Within ML-r2SCAN+rVV10, a Ca2N contact to 1L BiOBr is found to have a Wad (unrelaxed) of 1.56 J/m^2. a Cu(100) contact to 1L antimonene was studied in ML-r2SCAN+rVV10, where its Wad (unrelaxed) equals 1.25 J/m^2.